Crystal & Symmetry & Functional & Remark & Result \\
\hline
Ni2GaGeSi2 & R3m & ML-DFT (r2SCAN) & - & maximum plasma frequency 6.37 eV \\
Y2IrAl6 & C2/m & ML-DFT (r2SCAN) & - & hyperbolic window width 0.000 eV \\
orthorhombic AgBaS$_{2}$TeY & Cmcm & ML-r2SCAN+rVV10 shifted to the HSE06 gap & - & direct absorption onset at α = 10 μm⁻¹ 3.41 eV \\
monoclinic Br$_{2}$HfI$_{4}$Tl$_{2}$ & C2/m & ML-r2SCAN+rVV10 shifted to the HSE06 gap & - & refractive index n$_{c}$ at 589 nm 2.44 \\
triclinic CaGa$_{7}$O$_{28}$Si$_{8}$ & P1 & ML-DFT (r2SCAN) & - & volume 11.2 Å³ per atom \\
rhombohedral Mg$_{3}$Ni$_{3}$O$_{8}$Pd & R-3m & ML-r2SCAN+U & - & maximum atomic magnetic moment μ$_{max}$ 1.71 μB \\
amorphous La12Na12Te57S19 & - & ML-r2SCAN+rVV10 & a learned potential made the glass & average bond length d$_{avg}$ 2.744 angstrom \\
InY3S6 & P21/m & ML-r2SCAN+rVV10 and r2SCAN & - & e⁻ polaron eff. mass 1.19 m_0 \\